The following values are all machine-learning estimates of the named functional's results, rather than calculations or measurements. Some random noise has been added.

Property: work of separation (relaxed, with the impurity staying on whichever surface gives the lower energy); system: Sb (0001) on TiO₂ (110) (rutile type) with 12.5 oxygen atoms per square nanometre where the two meet (remark: this method failed a lab check: a work of adhesion's change between two substrates); ML-r²SCAN+rVV10 value: 0.2 J/m^2.
Based on ML-DFT-r2SCAN, the impurity-modified work of separation for W (110) bonded to niobium monoxide-type NbO (110) with 8.0 atoms/nm² of boron in between (remark: not checked against measurements) is estimated at 3.77 J/m^2.
Entry for the Rh (111)/rhombohedral perovskite-type LaAlO₃ (101̄0) stack with nitrogen at 1/3 monolayer coverage between the layers (remark: not checked against measurements): ML-DFT-r2SCAN relaxed work of separation = 0.4 J/m^2.
In the case of a layer of In (101) on a substrate of Al₂O₃ (0001) (corundum type) with 8.9 boron atoms per square nanometre sandwiched between them (remark: not checked against measurements), the work of separation from ML-DFT-r2SCAN is 0.78 J/m^2.
Turning to RuAl (110)/B-terminated aluminium diboride-type ZrB₂ (0001) with boron at an areal density of 10.5 nm^-2 between film and substrate (remark: this method has passed no lab check, and failed one on pairs that react), the ML-r²SCAN+rVV10 work of adhesion (energy per area to part the interface into relaxed surfaces, leaving the impurity where the energy is lower) amounts to 4.1 J/m^2.
[ML-DFT-r2SCAN] The relaxed adhesion energy (work per area to split the interface, minimized over which surface keeps the impurity) for an interface holding 13.6 oxygen atoms per square nanometre between TiAl (101) and Hf-terminated orthorhombic perovskite-type SrHfO₃ (101) (remark: not checked against measurements) is 1.6 J/m^2.
The relaxed separation work obtained with ML-DFT-r2SCAN for rock salt-type TiC (001) covered first with fluorine at an areal density of 8.8 nm^-2 and then with Mg (0001) (remark: not checked against measurements) is about 1.6 J/m^2.
At the ML-DFT-r2SCAN level, the relaxed separation work for a film of Pt (111) on TiO₂ (110) (rutile type) with oxygen at a coverage of 0.75 ML at the interface (remark: not checked against measurements) is 0.66 J/m^2.
In the case of Cu (111)/fluorite-type SrF₂ (110) with 1.1e15 carbon atoms per square centimetre between film and substrate (remark: this method failed a lab check: a work of adhesion's change between two substrates), the relaxed separation work from ML-r²SCAN+rVV10 is 0.25 J/m^2.
The impurity-modified work of separation that ML-r²SCAN+rVV10 assigns to the Sb (0001)/calcium hexaboride-type YB₆ (111) stack with a sheet density of 9.5e14 fluorine atoms per cm² between the layers (remark: this method has passed no lab check, and failed one on pairs that react) is 0.4 J/m^2.
Method: ML-r²SCAN+rVV10; property: work of separation after relaxation; structure: orthorhombic perovskite-type CaTiO₃ (100) covered first with nitrogen at 12.3 atoms per nm² and then with Rh (001) (remark: this method failed a lab check: a work of adhesion's change between two substrates); value: about 0.40 J/m^2.
Entry for Ni (111) on scheelite-type SrMoO₄ (001) with 9.5 atoms of fluorine per square nanometre trapped beneath the film (remark: this method failed a lab check: a work of adhesion's change between two substrates): ML-r²SCAN+rVV10 film-substrate work of separation (including relaxation, with the impurity remaining on the surface where it is more stable) = 0.8 J/m^2.
Density functional theory with ML-r²SCAN+rVV10 puts the relaxed separation energy per unit area for Pt (001)/antifluorite-type Li₂O (110) with 13.6 atoms of zirconium per square nanometre between film and substrate (remark: this method failed a lab check: a work of adhesion's change between two substrates) at 0.73 J/m^2.
Note on an interface holding 3.8 atoms/nm² of manganese between Pb (111) and rutile-type MgF₂ (110) (remark: not checked against measurements): work of separation (relaxed separated slabs minus the joined interface, per unit area, with the impurity on its preferred side) with ML-DFT-r2SCAN is 0.27 J/m^2.
What does ML-DFT-r2SCAN give for the relaxed work of separation (impurity left on the energetically preferred surface) of an overlayer of Ta (110) on MoSi-terminated A15-type Mo₃Si (001) with chlorine at a dose of 1.3e15 cm^-2 at the buried interface (remark: not checked against measurements)? 0.6 J/m^2.
We consider the Pd (111)/spinel-type MgAl₂O₄ (001) interface after the addition of carbon at 0.81 monolayer coverage (remark: this method failed a lab check: a work of adhesion's change between two substrates), for which the ML-r²SCAN+rVV10 impurity-modified work of separation is 0.5 J/m^2.
